Surrogate-model predictions

Crystal  Symmetry  Case  Functional  Result
rutile GeO2  -  complex of Cl at an O site and Ga substituting for Ge  ML-HSE06  binding energy at E_F = the conduction band's bottom 0.7 eV
monoclinic HfO2  -  Ta on Hf's site next to interstitial Li  ML-estimated HSE06  equilibrium binding energy at mid-gap -0.13 eV
4H-carborundum  -  pair made of a substitutional B impurity at the C site and a vanadium interstitial  estimated HSE  complex binding energy (B_C^-1 + vanadium_i^+2 → (B_C-vanadium_i)^+1, energy cost of separating the pair) 1.79 eV
Si-I  -  substitutional Sc on the Si site and one S atom in place of a host Si atom on neighbouring sites  surrogate HSE06  binding energy (positive if they attract) (S_Si(+1) + Sc_Si(-1) → S_Si–Sc_Si(0)) 1.57 eV
α-Al2O3  R-3c  As on O's site next to Fe on Al's site  estimated HSE06  neutral binding energy 1.25 eV
rutile TiO2  -  Te on O's site next to Zr on Ti's site  ML-HSE06  equilibrium binding energy at mid-gap -0.13 eV
wurtzite AlN  P63mc  Al on N's site next to Zr on Al's site  ML-HSE06  pair binding energy (Al_N(+4) + Zr_Al(+1) → Al_N–Zr_Al(+5)) -1.15 eV
α-quartz SiO2  P3221  first-neighbour pair formed by Cu at an interstitial site and a vacant Si site  surrogate HSE06  binding energy of the complex formed via v_Si(-3) + Cu_i(+1) → v_Si–Cu_i(-2) 5.61 eV
bixbyite In2O3  -  nearest-neighbour pair of La on the In sublattice and Be substituting for In  ML-estimated HSE06  energy gain upon Be_In(-1) + La_In(0) → Be_In–La_In(-1) 0.39 eV
wurtzite GaN  P63mc  complex of interstitial beryllium and interstitial hydrogen  ML-predicted HSE06  fixed-charge binding energy (q = +3) -0.73 eV
sphalerite-type CdTe  -  P substituting for Te and a single Mn atom replacing Cd on neighbouring sites  ML-estimated HSE06  binding energy of the complex formed via Mn_Cd(+1) + P_Te(-1) → Mn_Cd–P_Te(0) 0.54 eV